## (0001) Cs$_2$Ti$_2$Au surface in R$\bar{3}$m
ML-RPBE results
E$_{ad}$ of H using RPBE: -0.1 eV